Approximate values from a learned model (not first-principles results):

crystal  symmetry  system  functional  ionization energy [eV]
K2Ge3Cl8  #12  (1 0 -1) surface, from the bulk band edges  ML-DFT-HSE06  6.54
TaBa2Li3N4  #15  (1 0 -1) surface, from the bulk band edges  ML-DFT-r2SCAN  2.15
Cd2Zn3Se5  #119  (1 0 0) surface, from the bulk band edges  ML-r²SCAN+rVV10  5.89
Be3Li2Na4F12  #62  (1 1 0) surface, from the bulk band edges  ML-DFT-r2SCAN  8.89
InKTe2  #166  (10-14) surface, from the bulk band edges  ML-r²SCAN+rVV10  4.79
GaIn2P3  #119  (1 1 6) surface, from the bulk band edges  ML-r²SCAN+rVV10  5.34
Ta3LaN6  #11  (1 0 -3) surface, from the bulk band edges  ML-DFT-HSE06  5.38
Rh2TaLaSb2  #31  (2 3 0) surface, from the bulk band edges  ML-DFT-r2SCAN  4.02
SnBa3Te  #62  (1 0 0) surface, from the bulk band edges  ML-DFT-HSE06  2.23
MgGaAsTe  Pca21  (010) surface, from the bulk band edges  ML-r²SCAN+rVV10  5.23
Ca2Al2O5  Ima2  (010) surface, from the bulk band edges  ML-DFT-HSE06  7.13
Al2GeO5  Pnnm  (011) surface, from the bulk band edges  ML-DFT-r2SCAN  8.15